Surrogate-model predictions

We ran ML-estimated HSE06 on a nearest-neighbor Te_Ge–Na_i pair in diamond-cubic Ge [Fd-3m, #227] and found that its complex binding energy (positive = bound) for (Te_Ge–Na_i)^• formed from Te_Ge^•• + Na_i^• + 2 e⁻ is 0.13 eV.
We ran estimated HSE06 on Cd on Sc's site next to N on O's site in cubic Sc2O3 [Ia-3] (remark: shallow levels aren't counted) and found that its (+4/+3) defect level above the top of the valence band is 0.13 eV.
We ran ML-predicted HSE06 on a nearest-neighbor Au_Si–Pd_Si pair in diamond cubic Si [Fd-3m, #227] (remark: shallow levels aren't counted) and found that its (-1/-2) defect level above the top of the valence band is 1.08 eV.
We ran estimated HSE06 on Se on O's site next to interstitial Fe in beta-Ga2O3 [C2/m] (remark: shallow levels aren't counted) and found that its (+6/+4) defect level above the top of the valence band is 0.26 eV.
When Na on Si's site next to interstitial H in beta-Si3N4 [P63/m] is calculated with ML-HSE06, the complex binding energy (positive = bound) for (Na_Si–H_i)′′′′ formed from Na_Si′′′ + H_i′ is -0.98 eV.
When a nearest-neighbor Ge_Al–F_i pair in α-Al2O3 is calculated with surrogate HSE06, the complex binding energy (positive = bound) for p-type limit, E_F = E_v is -0.45 eV.
When La on Hf's site next to interstitial F in monoclinic HfO2 [P21/c] is calculated with ML-HSE06, the complex binding energy (positive = bound) for neutral pair from neutral constituents is 1.79 eV.
We ran ML-HSE06 on a nearest-neighbor F_O–In_i pair in bixbyite In2O3 [Ia-3, #206] and found that its complex binding energy (positive = bound) for (F_O–In_i)^•••• formed from F_O^• + In_i^••• is -1.12 eV.